Approximate values: calculated results with some random noise added.

In approximate r2SCAN, the unrelaxed work of separation associated with an AlNi electrode on a-ZrO2 (remark: a learned potential made the glass) is about 2.15 J/m².
For a system consisting of monolayer TiS3 on W(100) (remark: the sheet didn't stay whole), the approximate r2SCAN+rVV10 unrelaxed work of separation is about 5.62 J/m².
Note that the approximate r2SCAN+rVV10 unrelaxed work of separation for MoTe2 monolayer contacted by Ti(10-11) is 1.52 J/m².
Turning to a Ti3Nb electrode on a-HfO2 (remark: a learned potential made the glass), the approximate r2SCAN unrelaxed work of separation amounts to 4.0 J/m².
Next is a Ru3W electrode on a-Al2O3 (remark: a learned potential made the glass), where approximate r2SCAN puts the unrelaxed work of separation at about 2.01 J/m².
Approximate r2SCAN | a Ba3Ru electrode on a-SiO2 (remark: a learned potential made the glass) | unrelaxed work of separation | about 2.5 J/m²
For crystalline Ti3AlN4 on amorphous ZrO2 (remark: a learned potential made the glass), the unrelaxed work of separation at the approximate r2SCAN level of theory is 2.64 J/m².
Here the unrelaxed work of separation for largely disordered NbNi on amorphous ZrO2 (remark: a learned potential made the glass) is given by approximate r2SCAN as 4.1 J/m².
With exchange and correlation described by approximate r2SCAN, the unrelaxed work of separation for a crystalline HfWC2 electrode on a-Al2O3 (remark: a learned potential made the glass) is 1.83 J/m².
Property: unrelaxed work of separation; system: monolayer InSe on Mo(100) (remark: the sheet didn't stay whole); approximate r2SCAN+rVV10 value: about 4.16 J/m².
Our approximate r2SCAN estimate of the unrelaxed work of separation for a Mn3Pt electrode on a-ZrO2 (remark: a learned potential made the glass) is about 3.27 J/m².
When SnSe monolayer contacted by In(101) is treated with approximate r2SCAN+rVV10, the unrelaxed work of separation is about 1.20 J/m².
Q: What is the approximate r2SCAN+rVV10 unrelaxed work of separation for monolayer TiS3 on ZrSiSe? A: 0.20 J/m².
For reference, the approximate r2SCAN unrelaxed work of separation for crystalline Zr on amorphous Al2O3 with 4.5 O/nm² between them (remark: a learned potential made the glass) is about 3.12 J/m².
Next is InSe monolayer contacted by TaN(110) (remark: the sheet didn't stay whole), where approximate r2SCAN+rVV10 puts the unrelaxed work of separation at about 3.7 J/m².
Checked the approximate r2SCAN unrelaxed work of separation for a Cd3Co electrode on a-ZrO2 (remark: a learned potential made the glass) and got 0.9 J/m².
Entry for GeS monolayer contacted by Mo(110) (remark: the sheet didn't stay whole): approximate r2SCAN+rVV10 unrelaxed work of separation = about 4.9 J/m².
